* MgZn2Fe6Pt18 [I-42m]: ML-DFT-r2SCAN T_lum (film thickness 10 nm) 14 %
* CaRuTm [Imma]: ML-DFT-r2SCAN (remark: probably metallic, and in good metals electrons carry most of the heat) κph,min 0.53 W m-1 K-1